Surrogate-model predictions

Calculations on a lithium atom occupying an aluminum site paired with substitutional nitrogen on the oxygen sublattice in α-Al2O3 (R-3c) with surrogate HSE06 yield a binding energy when E_F lies at mid-gap of -1.01 eV.

With ML-predicted HSE06, we obtain for Si in place of one Y atom next to an extra, interstitial Ni atom in cubic Y2O3 a binding energy (positive if they attract) (Si_Y(-1) + Ni_i(0) → Si_Y–Ni_i(-1)) of 1.32 eV.

Calculations on Zn replacing a Si atom beside B in place of one Si atom in β-Si3N4 (P63/m) with ML-HSE06 yield a complex binding energy with E_F at mid-gap of -1.05 eV.

Calculations on the Ta-on-In substitution directly beside substitutional Sn on the Zn site in InGaZnO4 (P2/m) (an ordered alloy) with ML-HSE06 yield a binding energy (positive if they attract) (Sn_Zn(+2) + Ta_In(+2) → Sn_Zn–Ta_In(+4)) of -0.96 eV.

With ML-estimated HSE06, we obtain for substitutional Ga on the O site adjacent to Li at an interstitial site in beta-Ga2O3 a neutral-state association energy of 1.68 eV.

With ML-HSE06, we obtain for the Mg-on-Ge substitution and substitutional Ca on the Ge site on neighbouring sites in quartz-type GeO2 a charge-conserving binding energy for Ca_Ge(0) + Mg_Ge(0) → Ca_Ge–Mg_Ge(0) of 2.82 eV.

Calculations on the Nb_Si-V_Si pair in α-quartz SiO2 with ML-HSE06 yield a pair binding energy at total charge -3 of 3.96 eV.

Calculations on N on O's site next to Re on Hf's site in monoclinic HfO2 (P21/c) with ML-estimated HSE06 yield a pair binding energy at total charge -2 of 0 eV.